Machine-learning estimates, not calculations

Task: estimate the estimated HSE06 result for a complex of Ge replacing a B atom and substitutional W on the B sublattice in bulk hexagonal BN (remark: shallow levels aren't counted).
Answer: depth of the +4/+3 level below the CBM 5.54 eV

Task: estimate the ML-HSE06 result for a single Ag atom replacing Ga and one Mn atom in place of a host Ga atom side by side in hexagonal GaN.
Answer: binding energy (positive if they attract) (Ag_Ga(0) + Mn_Ga(+2) → Ag_Ga–Mn_Ga(+2)) 0.51 eV

Task: estimate the ML-predicted HSE06 result for the first-neighbour pair formed by a single Li atom replacing Hf and interstitial N in monoclinic HfO2 (space group P21/c) (remark: shallow levels aren't counted).
Answer: thermodynamic charge transition level (0/-1) from the valence band 2.11 eV

Q: What does ML-predicted HSE06 give for Ag on Si's site next to interstitial Na in silicon (remark: shallow levels aren't counted)?
A: The transition level above valence band (-1/-2) is 1.14 eV.

Task: estimate the ML-HSE06 result for the N-on-O substitution paired with Ga at a site normally held by O at nearest-neighbour distance in cubic Sc2O3 (space group Ia-3).
Answer: binding energy for Ga_O(-3) + N_O(-1) → Ga_O–N_O(-4) -0.47 eV

Q: What does ML-predicted HSE06 give for W hopping via vacancies in Ge (space group Fd-3m) (diamond-cubic, on Ge's site, paired with a vacancy of Ge, charge 0)?
A: The migration barrier is 1.77 eV.

Task: estimate the estimated HSE06 result for Ga on Al's site next to Li on Al's site in alpha-Al2O3.
Answer: charge-neutral pair binding energy 0.09 eV

Task: estimate the ML-r2SCAN result for the 0 state of I_int in SiC (space group P63mc) (4H).
Answer: activation energy for migration 1.89 eV

Task: estimate the estimated HSE06 result for Fe on the Si site paired with O at a N site in sinoite (Si2N2O) (remark: shallow levels aren't counted).
Answer: charge transition level (0/-1) below the conduction band minimum 3.02 eV

Q: What does estimated HSE06 give for the first-neighbour pair formed by one Li atom in place of a host Si atom and Ti on the Zr sublattice in ZrSiO4 (space group I41/amd) (remark: shallow levels aren't counted)?
A: The transition level above valence band (0/-1) is 1.58 eV.

Q: What does surrogate r2SCAN give for diffusing Ge interstitials carrying total charge 0 in ZnTe (zinc-blende)?
A: The long-range migration barrier is 0.47 eV.

Task: estimate the estimated HSE06 result for one Nb atom in place of a host Mo atom and Na at a site normally held by Mo on neighbouring sites in 2H-MoS2.
Answer: complex binding energy for total charge -1 0.25 eV

Task: estimate the ML-HSE06 result for one Se atom in place of a host O atom as a nearest neighbour of Hf occupying one Ga site in β-Ga2O3 (remark: shallow levels aren't counted).
Answer: energy of the +5/+3 transition below the conduction band bottom 3.73 eV

Task: estimate the ML-HSE06 result for the Sr_Si-Si_i pair in low quartz (SiO2) (remark: shallow levels aren't counted).
Answer: energy of the 0/-1 transition above the valence band top 5.32 eV

Task: estimate the ML-estimated HSE06 result for substitutional C on the Ge site directly beside one Hf atom in place of a host Ge atom in hexagonal GeO2.
Answer: binding energy in the neutral charge state 0.51 eV

Q: What does ML-HSE06 give for diffusing Ni interstitials with charge +1 in wurtzite AlN?
A: The migration barrier is 1.1 eV.

Q: What does ML-estimated HSE06 give for vacancy-mediated aluminum diffusion in ZrO2 (space group P42/nmc) (tetragonal, on Zr's site, paired with a vacancy of Zr, charge -5)?
A: The energy barrier for diffusion (excluding formation) is 2.71 eV.

Q: What does ML-HSE06 give for the Se_O substitutional defect and Zr occupying one In site side by side in bixbyite In2O3?
A: The binding energy of the neutral pair is -0.14 eV.

Q: What does ML-r2SCAN give for O migration by the interstitial mechanism in GaAs (space group F-43m) (zinc-blende, charge 0)?
A: The migration energy is 1.91 eV.

Q: What does estimated HSE06 give for Ti at a site normally held by Ga and substitutional Ti on the In site side by side in CuAu-I ordered InGaAs2 (space group P-4m2) (an ordered alloy)?
A: The binding energy associated with Ti_Ga(+1) + Ti_In(+1) → Ti_Ga–Ti_In(+2) is -0.23 eV.

Task: estimate the ML-estimated HSE06 result for one Cr atom in an interstitial position paired with Ta substituting for W at nearest-neighbour distance in 2H-WSe2.
Answer: binding energy (positive if they attract) (between neutral defects) 1.87 eV

Task: estimate the estimated HSE06 result for a complex of one Li atom in place of a host Ti atom and the Be_Ti substitutional defect at nearest-neighbour separation in rutile (TiO2) (remark: shallow levels aren't counted).
Answer: -1/-3 level relative to the VBM 0.84 eV

Q: What does ML-estimated HSE06 give for interstitial H next to interstitial N in wurtzite ZnO (remark: shallow levels aren't counted)?
A: The transition level above valence band (+2/+1) is 0.34 eV.

Q: What does surrogate HSE06 give for N occupying one P site directly beside As occupying one P site in zinc-blende GaP?
A: The binding energy of the complex formed via As_P(0) + N_P(0) → As_P–N_P(0) is 0.07 eV.

Task: estimate the ML-estimated r2SCAN result for the +1 state of the interstitial P atom in zinc-blende GaSb.
Answer: migration energy 0.48 eV